Estimated by a model fitted to DFT

Q: What does ML-r2SCAN+rVV10 give for tetragonal Sn (100) with an AlB2-type YSi₂ (101̄0) overlayer?
A: The work of separation is 1.09 J m-2.

Task: estimate the ML-r2SCAN+rVV10 result for monoclinic As₂Se₃ (010) with a tetragonal AgInSe₂ (110) overlayer.
Answer: work of separation 0.31 J m-2

Task: estimate the ML-r2SCAN+rVV10 result for rock-salt MgO (100) with an orthorhombic BaCeO₃ (010) overlayer.
Answer: work of separation 0.68 J m-2

Task: estimate the ML-r2SCAN+rVV10 result for tetragonal Sr₂Nb₅O₉ (001) with a cubic RuAl (110) overlayer.
Answer: work of separation 1.85 J m-2

Q: What does ML-r2SCAN+rVV10 give for orthorhombic YCuS₂ (001) with a rhombohedral Sr₂NI (0001) overlayer?
A: The work of separation is 0.96 J m-2.

Q: What does ML-r2SCAN+rVV10 give for cubic GeTe (100) with a marcasite-type OsSb₂ (101) overlayer?
A: The work of separation is 1.27 J m-2.

Task: estimate the ML-r2SCAN+rVV10 result for TiAl (101)/Pd₂Si (0001) (remark: this method has passed no lab check, and failed one on pairs that react).
Answer: work of separation 3.32 J m-2

Q: What does ML-r2SCAN+rVV10 give for SiO₂ (110) (I4̄2d) with a tetragonal SrMoO₄ (112) overlayer?
A: The work of separation is 1.44 J m-2.

Q: What does ML-r2SCAN+rVV10 give for Pd (001)/RuB₂ (210) (remark: this method has passed no lab check, and failed one on pairs that react)?
A: The work of separation is 4.01 J m-2.

Task: estimate the ML-r2SCAN+rVV10 result for rhombohedral BaSiF₆ (112̄0) with an orthorhombic Ti₃B₄ (001) overlayer (remark: this method failed a lab check: work of separation).
Answer: work of separation 0.62 J m-2

Task: estimate the ML-r2SCAN+rVV10 result for cubic PrB₆ (111) with a L21 Co₂FeAl (111) overlayer.
Answer: work of separation 3.07 J m-2

Q: What does ML-r2SCAN+rVV10 give for tetragonal BaAu₂O₄ (110) with a trirutile MgTa₂O₆ (101) overlayer?
A: The work of separation is 0.92 J m-2.